Estimates for ideal, clean interfaces

When LaZn(111) grown on HoHg(111) is calculated with estimated r2SCAN+rVV10, the ideal work of separation (W<sub>sep</sub>) is 2.57 J m⁻².

We ran estimated r2SCAN+rVV10 on TaN(10-10) (P-62m) grown on Ta<sub>2</sub>C(10-10) and found that its ideal work of separation (W<sub>sep</sub>) is 5.64 J m⁻².

We ran estimated r2SCAN+rVV10 on ZrH<sub>2</sub>(101) grown on Nb<sub>2</sub>AlC(0001) and found that its ideal work of separation (W<sub>sep</sub>) is 3.33 J m⁻².

We ran estimated r2SCAN+rVV10 on Ir<sub>4</sub>Si<sub>5</sub>(10-1) grown on Pd<sub>2</sub>Si(10-10) and found that its ideal work of separation (W<sub>sep</sub>) is 3.41 J m⁻².

When Mo<sub>3</sub>Si(110) grown on TaN(11-20) (P-6m2) is calculated with estimated r2SCAN+rVV10, the ideal work of separation (W<sub>sep</sub>) is 4.5 J m⁻².

We ran estimated r2SCAN+rVV10 on ZrN(100) grown on AuSn(10-11) and found that its ideal work of separation (W<sub>sep</sub>) is 1.62 J m⁻².

When Sr<sub>3</sub>P<sub>2</sub>O<sub>8</sub>(01-12) grown on LaTaO<sub>4</sub>(001) is calculated with estimated r2SCAN+rVV10, the ideal work of separation (W<sub>sep</sub>) is 1.87 J m⁻².

We ran estimated r2SCAN+rVV10 on LuMg(100) grown on HfB<sub>2</sub>(11-20) and found that its ideal work of separation (W<sub>sep</sub>) is 3.89 J m⁻².